Output of a DFT surrogate for known or invented materials:

When the In0.4375Ga0.5625As0.875P0.125/ZnMgS (Zn content 56.25%) heterojunction on GaAs(110) is calculated with ML-HSE06+SOC (remark: this method failed a lab check), the electron barrier from the first layer into the second is 0.49 eV.

When the (110) surface plane of manganese monosilicide (MnSi) [P213, #198] is calculated with ML-r2SCAN+rVV10, the surface energy is 2.23 J/m2.